Values estimated by a neural network for possibly hypothetical materials.

radium molybdenum nickel phosphide Ra2MoNi3P4 (P-4m2, no. 115) / ML-r2SCAN meta-GGA / reflectance (450 nm) 40 %
PtCo4Ni4 intermetallic (I4/mmm, no. 139) / ML-r2SCAN meta-GGA / reflectance (450 nm) 64 %
TiVCAs (P-6m2) / ML-r2SCAN meta-GGA / reflectance (450 nm) 44 %
Zr4MoIr5 intermetallic (P4/mmm, no. 123) / ML-r2SCAN meta-GGA / reflectance (450 nm) 53 %